ScMoSn4 (Amm2) by ML-r2SCAN meta-GGA → average elastic wave velocity vm 2.9 km s⁻¹